ML estimates for materials that may not exist (not calculations).

ML-r2SCAN and r2SCAN+rVV10 run on ZnInGaTeS3 (P2/m) finished: static dielectric constant ε0 = 10
ML-r2SCAN+U run on Co3Cr2Te3O16 (Cm, monoclinic) finished: K0 = 143 GPa
ML-r2SCAN meta-GGA run on PbTm3N (Pm-3m, cubic) finished: electron-phonon resistivity at 300 K = 36 μΩ cm
ML-r2SCAN meta-GGA run on HFeO2 (Pna2_1, orthorhombic) finished: static dielectric constant ε0 = 10
ML-HSE06 hybrid DFT run on quadruple perovskite Fe4Cu3LaO12 finished: ε∞ = 7.6
ML-r2SCAN meta-GGA run on amorphous HfO2 with a Ca3Tc overlayer (remark: a learned potential made the glass) finished: unrelaxed interfacial separation energy per unit area = 2.9 J/m^2
ML-r2SCAN meta-GGA run on Sn3Ca2O8 (P6_3mc, hexagonal) finished: estimated energy gap = 2.9 eV
ML-r2SCAN meta-GGA run on copper aluminum oxide(0001) slab (R-3m, rhombohedral) finished: r²SCAN adsorption energy of H = 0.2 eV
an ML model of a dielectric-dependent hybrid+SOC run on SrSnO3/La0.5Bi0.5ScO3 on Ba0.5Ca0.5TiO3(001) (remark: this method failed a lab check) finished: band offset VBM(first layer) − VBM(second layer) = -1.7 eV
ML-r2SCAN meta-GGA run on TaLa12Sb3O28 (C2/m, monoclinic) finished: effective mass of electrons = 1.1 m_0
ML-HSE06 hybrid DFT run on Ni2IBr3 (P-3m1, trigonal) finished: estimated energy gap = 2.8 eV
ML-HSE06 hybrid DFT run on ScAgTe2 (P-4m2, tetragonal) finished: estimated energy gap = 2.1 eV